# Values estimated by a neural network for possibly hypothetical materials

ML-DFT (r2SCAN) predicts that In2 N2 V1 Zr3 (space group P3m1, No. 156) has a N(EF) of 0.360 per eV per atom.
ML-r2SCAN+U predicts that Ca8Mn6Zr2O23 (space group Pmm2) has a N(EF) of 0.0578 per eV per atom.
ML-DFT (r2SCAN) gives I1 O12 Tl6 (space group R-3, No. 148) a N(EF) of 0.087 per eV per atom.
ML-DFT (r2SCAN) gives Bi1 Zn8 (space group I4/mmm, No. 139) a N(EF) of 0.313 per eV per atom.